{"compound": "Ta₂O₅ (100) with an Os (0001) overlayer", "method": "ML-r²SCAN+rVV10 with HSE06 band edges", "electron barrier height [eV]": 1.3}
{"compound": "Y₂Si₂O₇ (110) with a Zn (0001) overlayer", "method": "ML-r²SCAN+rVV10 with HSE06 band edges", "electron barrier height [eV]": 2.4}
{"compound": "α-cristobalite-type SiO₂ (101) with a Cu (111) overlayer", "method": "ML-r²SCAN+rVV10 with HSE06 band edges", "electron barrier height [eV]": 3.9}
{"compound": "Ru(0001) on SiC(10−10) (4H structure)", "method": "ML-r²SCAN+rVV10 with HSE06 band edges", "electron barrier height [eV]": 1.8}
{"compound": "LiF (001) with an Ir (111) overlayer", "method": "ML-r²SCAN+rVV10 with HSE06 band edges", "electron barrier height [eV]": 6.7}
{"compound": "rutile-type TiO₂ (100) with a Ti (0001) overlayer", "method": "ML-r²SCAN+rVV10 with HSE06 band edges", "electron barrier height [eV]": 0.3}
{"compound": "quartz-type SiO₂ (0001) with a Pt (001) overlayer", "method": "ML-r²SCAN+rVV10 with HSE06 band edges", "electron barrier height [eV]": 3.4}
{"compound": "LiTaO₃ (10−10) with a Pb (001) overlayer", "method": "ML-r²SCAN+rVV10 with HSE06 band edges", "electron barrier height [eV]": 1.1}
{"compound": "Cu(111) on MgO(110) (rock salt structure)", "method": "ML-r²SCAN+rVV10 with HSE06 band edges", "electron barrier height [eV]": 3.1}
{"compound": "Li₂SiO₃ (100) with a Fe (110) overlayer", "method": "ML-r²SCAN+rVV10 with HSE06 band edges", "electron barrier height [eV]": 2.8}
{"compound": "Li(110) on ZrO2(001) (baddeleyite structure)", "method": "ML-r²SCAN+rVV10 with HSE06 band edges", "electron barrier height [eV]": 0.6}
{"compound": "RuAl(110) on CaZrO3(001) (orthorhombic perovskite structure)", "method": "ML-r²SCAN+rVV10 with HSE06 band edges", "electron barrier height [eV]": 1.9}
{"compound": "HfGeO₄ (112) with a Mo (110) overlayer", "method": "ML-r²SCAN+rVV10 with HSE06 band edges", "electron barrier height [eV]": 2.3}
{"compound": "MoO₃ (100) with a Ni (001) overlayer", "method": "ML-r²SCAN+rVV10 with HSE06 band edges", "electron barrier height [eV]": 0.4}
{"compound": "CaWO₄ (001) with a Sb (0001) overlayer", "method": "ML-r²SCAN+rVV10 with HSE06 band edges", "electron barrier height [eV]": 1.4}
{"compound": "AlN (10−10) with a Rh (001) overlayer", "method": "ML-r²SCAN+rVV10 with HSE06 band edges", "electron barrier height [eV]": 3.4}